Rough figures, taken from calculations and perturbed at random

We ran approximate DFT-HSE06 on Ca_Al-Zn_Al in wurtzite aluminum nitride (P6₃mc) and found that its (−1/0) acceptor level above the valence band is 1.5 eV.
When N_O-S_O in alpha-quartz silica is calculated with approximate DFT-HSE06, the (−1/0) acceptor level above the valence band is 3.85 eV.
We ran approximate DFT-HSE06 on Sc_Hf-Hᵢ in monoclinic hafnium oxide (P2₁/c) and found that its (−2/0) transition level above the valence band is 4.29 eV.
We ran approximate DFT-HSE06 on Hf_Y-N_O in bixbyite yttrium oxide (remark: Hf_Y–N_O(+5) may not be converged) and found that its (+3/+5) transition level above the valence band is 0.76 eV.
When a C_O center in alpha-alumina (R3̄c) is calculated with approximate DFT-HSE06, the (−2/−1) double acceptor level above the valence band is 5.56 eV.
We ran approximate DFT-HSE06 on O_N-O_N in sinoite (disilicon dinitride oxide) (remark: the host may rearrange around O_N–O_N(0)) and found that its (0/+2) transition level above the valence band is 3.12 eV.